Surrogate-model predictions for possibly hypothetical materials.

## Zn3RhCa2 (P6_3/mmc)
ML-DFT (r2SCAN) results
localised surface plasmon Q factor (−ε_1/ε_2) for 633 nm light: 0.44

## WPt4Ni2Al4 (Fm-3m)
ML-DFT (r2SCAN) results
localised surface plasmon Q factor (−ε_1/ε_2) for 633 nm light: 0.11

## Nb6VGaTe6Pd3 (Pmm2)
ML-DFT (r2SCAN) results
localised surface plasmon Q factor (−ε_1/ε_2) for 633 nm light: 0.00

## LaGe2Zn (P4/mmm)
ML-DFT (r2SCAN) results
localised surface plasmon Q factor (−ε_1/ε_2) for 633 nm light: 0.53

## Ba3Mg4CoAu8 (P4)
ML-DFT (r2SCAN) results
localised surface plasmon Q factor (−ε_1/ε_2) for 633 nm light: 0.58

## InLa2Si2 (Cmmm)
ML-DFT (r2SCAN) results
localised surface plasmon Q factor (−ε_1/ε_2) for 633 nm light: 0.06

## RuSbCuGe (F-43m)
ML-DFT (r2SCAN) results
localised surface plasmon Q factor (−ε_1/ε_2) for 633 nm light: 0.13

## La2Pd4Ti (C2/m)
ML-DFT (r2SCAN) results
localised surface plasmon Q factor (−ε_1/ε_2) for 633 nm light: 0.03

## YZnInNiSb2 (Cm)
ML-DFT (r2SCAN) results
localised surface plasmon Q factor (−ε_1/ε_2) for 633 nm light: 0.03

## Mg8Au2Sr (Immm)
ML-DFT (r2SCAN) results
localised surface plasmon Q factor (−ε_1/ε_2) for 633 nm light: 1.02

## ZrGa4Al (C2/c)
ML-DFT (r2SCAN) results
localised surface plasmon Q factor (−ε_1/ε_2) for 633 nm light: 0.13

## Mg3Ga4Sn4 (C2/m)
ML-DFT (r2SCAN) results
localised surface plasmon Q factor (−ε_1/ε_2) for 633 nm light: 0.92